Estimates for ideal, clean interfaces

Calculations on R3̄m KLuS₂(0001)/P2₁/c La₂SiO₅(100) with ML-estimated r2SCAN+rVV10 yield a work of separation of 0.49 J/m².